Surrogate-model predictions for materials that may not exist (not first-principles results):

amorphous Zr41Si41B10Zn8 oxide was studied in ML-r²SCAN+rVV10 (remark: a learned potential made the glass), where its ΔEf equals -3.1 eV/atom.